{"compound": "amorphous Sb14Ga22Te64", "method": "an ML model of a learned potential", "density [g/cm³]": 5.51}